Machine-learning estimates for known or invented materials (not calculations):

We ran ML-r2SCAN on a learned potential's paths on Ndᵢ migration in Nd₂O₄Zn (P4₂/ncm) (ion charge: 2, path: the easiest) and found that its diffusion barrier is 1.52 eV.

We ran ML-r2SCAN on a learned potential's paths on V_O migration in O₂Zr (P4₂/mnm) (ion charge: -2, path: the easiest) and found that its diffusion barrier is 1.11 eV.

We ran ML-HSE06 on a learned potential's paths on Cu migration by the interstitial mechanism in Ba3CuSiSe7 (P63) (charge: 1, path: the easiest) and found that its diffusion barrier is 0.23 eV.

We ran ML-r2SCAN+rVV10 on a learned potential's paths on Seᵢ migration in Cd₄SeTe₃ (P4̄3m) (path: the easiest) and found that its diffusion barrier is 0.52 eV.

When Fᵢ migration in AlF₁₄GaLi₈ (P4₃32) (ion charge: 2, path: the easiest) is calculated with ML-HSE06 on a learned potential's paths, the diffusion barrier is 0.15 eV.

We ran ML-r2SCAN on a learned potential's paths on V_Nb migration in CNb₂ (Fd3̄m) (path: the easiest) and found that its diffusion barrier is 2.57 eV.

When V_O migration in O₃RuSr (R3̄m) (path: the easiest) is calculated with ML-r2SCAN on a learned potential's paths, the diffusion barrier is 1.61 eV.

We ran ML-r2SCAN on a learned potential's paths on Mo migration by the vacancy mechanism in Mo5B3 (I4/mcm) (path: the easiest) and found that its diffusion barrier is 2.30 eV.

We ran ML-HSE06 on a learned potential's paths on Ag migration by the vacancy mechanism in Ag2SiS3 (Cmc21) (charge: 1, path: the easiest) and found that its diffusion barrier is 0.20 eV.

We ran ML-r2SCAN+rVV10 on a learned potential's paths on V_S migration in Bi₂S₃ (R3̄m) (ion charge: -2, path: the easiest) and found that its diffusion barrier is 1.01 eV.

When V_Ge migration in As₂Ca₃Ge₃P₄ (P6̄2m) (ion charge: 2, path: the easiest) is calculated with ML-HSE06 on a learned potential's paths, the diffusion barrier is 0.80 eV.

We ran ML-r2SCAN on a learned potential's paths on V_O migration in Mg₂O₄Zr (Pbam) (ion charge: -2, path: the easiest) and found that its diffusion barrier is 0.81 eV.

We ran ML-HSE06 on a learned potential's paths on V_Rb migration in F₃MgRb (R3̄c) (ion charge: 1, path: the easiest) and found that its diffusion barrier is 1.60 eV.

We ran ML-HSE06 on a learned potential's paths on V_Ba migration in BaO (Fm3̄m) (ion charge: 2, path: the easiest) and found that its diffusion barrier is 1.26 eV.

When V_N migration in N₅YZr₄ (I4/m) (path: the easiest) is calculated with ML-r2SCAN on a learned potential's paths, the diffusion barrier is 2.74 eV.

When V_O migration in BaO₁₂Sr₃Ti₄ (P4/mmm) (ion charge: -2, path: the easiest) is calculated with ML-r2SCAN on a learned potential's paths, the diffusion barrier is 0.60 eV.

We ran ML-r2SCAN on a learned potential's paths on Moᵢ migration in LaMo₂N₆Y (C2/c) (ion charge: 2, path: the easiest) and found that its diffusion barrier is 1.12 eV.

When Cu migration by the vacancy mechanism in Cu2CdSiSe2S2 (C2) (charge: 1, path: the easiest) is calculated with ML-r2SCAN on a learned potential's paths, the diffusion barrier is 0.86 eV.

We ran ML-r2SCAN on a learned potential's paths on Ag migration by the vacancy mechanism in AgH3Cr5O3S (P-1) (charge: 1, path: the easiest) and found that its diffusion barrier is 0.46 eV.

When Sᵢ migration in defect stannite Ga₂S₄Zn (path: the easiest) is calculated with ML-r2SCAN+rVV10 on a learned potential's paths, the diffusion barrier is 0.55 eV.

When Ba migration by the vacancy mechanism in BaNi3Se4 (Cm) (charge: 2, path: the easiest) is calculated with ML-HSE06 on a learned potential's paths, the diffusion barrier is 1.02 eV.

We ran ML-HSE06 on a learned potential's paths on Cdᵢ migration in Cd₂O₃Sr (R3̄m) (ion charge: 2, path: the easiest) and found that its diffusion barrier is 0.31 eV.

When Srᵢ migration in BaSr₃Te₄ (P4̄3m) (ion charge: 2, path: the easiest) is calculated with ML-r2SCAN+rVV10 on a learned potential's paths, the diffusion barrier is 0.68 eV.

We ran ML-HSE06 on a learned potential's paths on Sᵢ migration in Cd₃S₄Zn (R3m) (path: the easiest) and found that its diffusion barrier is 0.53 eV.

We ran ML-r2SCAN+U on a learned potential's paths on O migration by the interstitial mechanism in CoPtO2 (R-3m) (path: the easiest) and found that its diffusion barrier is 1.44 eV.

When Gd migration by the vacancy mechanism in Gd2O3 (Ia-3) (charge: 3, path: the easiest) is calculated with ML-r2SCAN on a learned potential's paths, the diffusion barrier is 2.48 eV.

When V_Tm migration in B₂₄GeTa₁₃Tm₂ (Cmmm) (path: the easiest) is calculated with ML-r2SCAN on a learned potential's paths, the diffusion barrier is 4.41 eV.

When O migration by the vacancy mechanism in Ag2MoO5 (P-1) (charge: -2, path: the easiest) is calculated with ML-r2SCAN on a learned potential's paths, the diffusion barrier is 0.56 eV.

When V_N migration in BiCa₂NSn (P4/mmm) (path: the easiest) is calculated with ML-r2SCAN on a learned potential's paths, the diffusion barrier is 1.40 eV.

We ran ML-r2SCAN on a learned potential's paths on V_Mg migration in GeMgN₂ (Pna2₁) (ion charge: 2, path: the easiest) and found that its diffusion barrier is 0.84 eV.

We ran ML-HSE06 on a learned potential's paths on V_O migration in GeO₃Zr (R3̄) (ion charge: -2, path: the easiest) and found that its diffusion barrier is 0.92 eV.

When V_Cu migration in CuInS₃Ti (Cmcm) (path: the easiest) is calculated with ML-r2SCAN+rVV10 on a learned potential's paths, the diffusion barrier is 0.89 eV.